Machine-learning estimates, not calculations

With ML-predicted DFT-HSE06, we obtain for migration of the Bi interstitial in titanium dioxide in No. 141 (anatase, net charge +5) a migration barrier of 2.14 eV.
With surrogate DFT-HSE06, we obtain for Mg$_{\mathrm{Al}}$-Mg$_{\mathrm{Al}}$ in theta-alumina in No. 12 a binding energy (positive if they attract) (Fermi level at mid-gap) of -0.52 eV.
Calculations on P on S's site next to interstitial F in 2H-MoS2 in P63/mmc with estimated DFT-HSE06 yield a binding energy (positive if they attract) (between neutral defects) of 0.16 eV.
With ML-estimated DFT-HSE06, we obtain for a complex of a vanadium interstitial and a Hf substitutional on Y in cubic yttrium oxide (remark: shallow levels aren't counted) a transition level above valence band (+3/+2) of 3.04 eV.
Calculations on migration of the N interstitial in lanthanum aluminate in No. 167 (rhombohedral, triply positive) with surrogate DFT-r2SCAN yield a migration barrier of 0.95 eV.
With estimated DFT-r2SCAN, we obtain for migration of the Sb interstitial in cadmium telluride (singly positive) a migration barrier of 0.55 eV.
Calculations on Fe$_{\mathrm{Sn}}$-F$_{\mathrm{O}}$ in tetragonal tin monoxide with estimated DFT-HSE06 yield a binding energy (positive if they attract) (F_O(+1) + Fe_Sn(+1) → F_O–Fe_Sn(+2)) of -0.26 eV.
Calculations on In on Ga's site next to La on Ga's site in β-Ga2O3 in C2/m with ML-DFT-HSE06 yield a binding energy (positive if they attract) (Fermi level at the conduction band's bottom) of -0.01 eV.